Formula  Symmetry  System  Method  Surface formation energy [J/m2]
trigonal Zn2BaP2  #164  (20-21) slab  ML-DFT-r2SCAN  0.51